Please note that all values here are machine-learned estimates of the indicated method's results, not actual calculations or measurements. Some random noise has been added.

What does ML-HSE give for the interstitial trapping energy (energy before capture minus energy after, neutral charge states throughout) of the sulfur interstitial trapped by the vacancy-dopant cluster InV in diamond cubic Si (Fd-3m)? 4.52 eV.
ML-HSE pairing energy (> 0 is attractive) for neutral defects for Vac<sub>O</sub>–Pd<sub>i</sub> in zirconium silicate (I4<sub>1</sub>/amd): 4.4 eV.
The ML-HSE pair binding energy (energy cost of separating the pair) for neutral pair from neutral constituents for the complex formed by Na on a lattice site and the Na interstitial in α-germanium is about 1.47 eV.
This section concerns the Ag–Ni complex (Ag_i–Ni_B) in c-boron nitride, whose E_bind for neutral pair from neutral constituents (positive = bound) in ML-HSE is 2.70 eV.
In ML-r²SCAN, the segregation energy associated with a single phosphorus atom replacing Si placed at the Au-on-Si(110) interface (remark: an idealized interface) is -0.9 eV.
We report the ML-HSE binding energy of the complex for neutral pair from neutral constituents (positive = bound) for vanadium at an interstitial site paired with zirconium at an interstitial site in zinc blende SiGe (an ordered alloy) as 1.1 eV.
Based on ML-HSE, the binding energy of the complex (> 0 is attractive) for neutral defects for Sb on As's site next to interstitial Co in zinc-blende AlAs (F-43m) is estimated at about 0.36 eV.
Density functional theory with ML-HSE puts the total complex binding energy (summed formation energies of the neutral constituents minus that of the neutral cluster) for a vacancy with two In and two Ga on neighbouring lattice sites in diamond-cubic germanium at about 3.2 eV.
ML-HSE | the C4V cluster in diamond cubic Si (Fd-3m) after capturing an extra iron atom between lattice sites | capture energy (drop in energy on adding one neutral interstitial to the neutral cluster) | 1.02 eV
If you need the binding energy (positive if bound) for neutral defects for Pt on Si's site next to Zr on Si's site in diamond cubic Si (Fd-3m), ML-HSE gives 1.3 eV.
Turning to tellurium replacing phosphorus adjacent to an interstitial nickel atom in InP, the ML-HSE pair binding energy (neutral pair from neutral constituents, positive if bound) amounts to about 0.5 eV.
ML-HSE | a vacancy of Te next to Na on Zn's site in ZnTe (F-43m) | binding energy E$_{b}$ (neutral pair from neutral constituents, isolated defects minus complex) | 2.4 eV
For the complex binding energy for neutral pair from neutral constituents (positive = bound) for the (La_Sn + Hf_i) complex in α-tin monoxide, the ML-HSE value is 0.9 eV.
ML-r²SCAN dopant segregation energy (best interface site relative to the semiconductor interior, negative if the interface is preferred) for the scandium interstitial at the plane of contact between LaC2 and Si(100) (remark: an idealized interface): -0.9 eV.
